crystal & symmetry & functional & R at λ = 650 nm [%] \\
\hline
Ag2Fe3Zn10Ca & P21 & ML-r2SCAN & 62.7 \\